compound	symmetry	method	ε2^inter(0.75 eV)
Li2FeCr3O8	C2/m	ML-DFT-r2SCAN	4.24
Mg3Pt3La2B	P-62m	ML-DFT-r2SCAN	48.1
MgZrGe2Pt4	P21/m	ML-DFT-r2SCAN	29.8
Pt2GePd	Cmmm	ML-DFT-r2SCAN	31.7
MnPtRuSn	I-4m2	ML-DFT-r2SCAN	26.9
Ba8Ti4Co9C10N5	I-4m2	ML-DFT-r2SCAN	17.9
LaCoAuGe2	I-4m2	ML-DFT-r2SCAN	27.3
Ho2Ir2Zn	Immm	ML-DFT-r2SCAN	37.1
Ti4Sb4PPd	P-4m2	ML-DFT-r2SCAN	33.1
LaCu3Sc	Cmcm	ML-DFT-r2SCAN	65
La3AlSnBi2Pd4	C2	ML-DFT-r2SCAN	25.3
Ag6Ir5Si	P2/c	ML-DFT-r2SCAN	62
Zr3RuB4	Pmmm	ML-DFT-r2SCAN	32.4
Hf5Pd6In	Immm	ML-DFT-r2SCAN	59
ZnPd5P	P4/mmm	ML-DFT-r2SCAN	25.3
TaV2Ir3Mo6	Cmmm	ML-DFT-r2SCAN	74
Ca3Zn2In	I-4m2	ML-DFT-r2SCAN	34.1
Co4SbBi3	Pm	ML-DFT-r2SCAN	36.3
RhCuYZn	F-43m	ML-DFT-r2SCAN	43.5
Ti2GePd2RhW2	Pmm2	ML-DFT-r2SCAN	40.6
YZn	Pm-3m	ML-DFT-r2SCAN	7.9
Ce2Ta6Co3Si3Ni4P4	C2/m	ML-DFT-r2SCAN	38.7
AuCu2In	Imm2	ML-DFT-r2SCAN	33.3
Nb2Co2Ir	P4/mbm	ML-DFT-r2SCAN	43.6